{"formula": "AlGaSb (Al fraction 0.625)/In0.4375Al0.5625As0.125Sb0.875 heterojunction grown on InSb(110)", "xc": "ML-HSE06 + SOC", "remark": "this method failed a lab check", "valence band step from the second layer to the first layer [eV]": 0.08}
{"formula": "TaTc/a-Al2O3 interface", "xc": "ML-r2SCAN meta-GGA", "remark": "a learned potential made the glass", "unrelaxed W_sep [J/m^2]": 2.65}
{"formula": "Rh2CuBi", "sg": "Fm-3m, no. 225", "case": "interchange of one Cu atom and one Bi atom, charge: 0", "xc": "ML-r2SCAN meta-GGA", "antisite pair formation energy (nearby sites) [eV]": 1.11}
{"formula": "ReSi4Ge16", "sg": "P1, no. 1", "xc": "ML-r2SCAN meta-GGA", "effective mass of holes [m_0]": 0.60}
{"formula": "InP/Al0.9375Ga0.0625As0.5Sb0.5 on InAs(001)", "xc": "ML-HSE06 + SOC", "remark": "this method failed a lab check", "conduction band step from the first layer to the second layer [eV]": 0.62}
{"formula": "Mn3FePt6", "sg": "Cm, no. 8", "xc": "ML-r2SCAN meta-GGA", "E_form [eV/atom]": -0.52}
{"formula": "In0.1875Ga0.8125As0.25Sb0.75/indium arsenide heterojunction grown on InP(001)", "xc": "ML-HSE06 + SOC", "remark": "this method failed a lab check", "conduction band step from the first layer to the second layer [eV]": -0.71}
{"formula": "Cr4InGa3Se12", "sg": "Cmc21, no. 36", "xc": "ML-r2SCAN meta-GGA", "mean κ_lat at room temperature with no phonon–isotope scattering (r2SCAN phonon BTE) [W/(m K)]": 5.6}